Surrogate-model predictions

Immm Sr2PdO3(001) on Fm-3m K2PtCl6(111) by surrogate r²SCAN+rVV10 => work of separation 0.63 J m-2
Fm-3m Ag(110) on R32 Ni3S2(21-31) by surrogate r²SCAN+rVV10 => work of separation 1.25 J m-2
hexagonal YGa₂(0001) on rhombohedral Bi₂Te₂Se(0001) by surrogate r²SCAN+rVV10 (remark: this method failed a lab check: work of separation) => work of separation 1.96 J m-2
cubic GaSb(110) on perovskite GdGaO₃(100) by surrogate r²SCAN+rVV10 => work of separation 0.53 J m-2
trigonal TiTe₂(0001) on rhombohedral Ca₂PI(0001) by surrogate r²SCAN+rVV10 (remark: this method failed a lab check: work of separation) => work of separation 0.14 J m-2
tetragonal Ta₃B₂(100) on orthorhombic Ca₂Ge(001) by surrogate r²SCAN+rVV10 (remark: this method failed a lab check: work of separation) => work of separation 2.12 J m-2
P4/mmm PdHg(111) on Fm-3m ZrO2(111) by surrogate r²SCAN+rVV10 (remark: this method failed a lab check: work of separation) => work of separation 0.81 J m-2
cubic FeRh(110) on hexagonal Nb₃Se₄(10-10) by surrogate r²SCAN+rVV10 => work of separation 1.84 J m-2
Fm-3m Ac(100) on Pnma Cr3C2(001) by surrogate r²SCAN+rVV10 => work of separation 2.76 J m-2
bcc Li(110) on hexagonal NiSb(10-10) by surrogate r²SCAN+rVV10 => work of separation 1.94 J m-2
α-ThSiO₄(100) on orthorhombic GeS(100) by surrogate r²SCAN+rVV10 => work of separation 0.51 J m-2
bcc Nb(111) on cubic GaAs(100) by surrogate r²SCAN+rVV10 (remark: this method failed a lab check: work of separation) => work of separation 3.53 J m-2
cubic K₂O(111) on trigonal La₂O₃(0001) by surrogate r²SCAN+rVV10 => work of separation 0.31 J m-2
cubic LaTe(100) on cubic TbNiSb(100) by surrogate r²SCAN+rVV10 (remark: this method failed a lab check: work of separation) => work of separation 1.64 J m-2
I4/mmm VNi3(101) on P6/mmm YGa2(10-11) by surrogate r²SCAN+rVV10 => work of separation 3.77 J m-2
cubic LaRu₂(100) on kesterite Cu₂ZnSnS₄(100) by surrogate r²SCAN+rVV10 (remark: this method failed a lab check: work of separation) => work of separation 2.97 J m-2